amorphous Si48La33Al12Mg7 oxynitride with 36% N by ML-r²SCAN (remark: a learned potential made the glass) => predicted gap with tail states 3.1 eV
LiU2Sn6 in R-3 by ML-HSE06 => predicted bandgap 0.0 eV
CaBe2As2 in P-3m1 by ML-r2SCAN and r2SCAN+rVV10 => static dielectric constant ε0 14
Ba3PdIn10O20 in C2/m by ML-r²SCAN => static dielectric constant ε0 14
AgTa0.25Nb0.75O3/KNbO3 heterostructure grown on LaAlO3(001) by an ML model of a dielectric-dependent hybrid with spin–orbit coupling (remark: this method failed a lab check) => conduction band offset of the second layer with respect to the first layer -0.2 eV
C26H28Cl2CuP4O8 in P-1 by ML-r2SCAN+rVV10 => electron effective mass m* 26 m₀
amorphous As44S32Se24 by an ML model of a learned potential => density (d) 3.6 g/cm³
Pnma Co2Si(100) on Fm-3m ZrB12(100) by ML-r2SCAN+rVV10 (remark: this method failed a lab check) => ideal work of separation 5.2 J/m2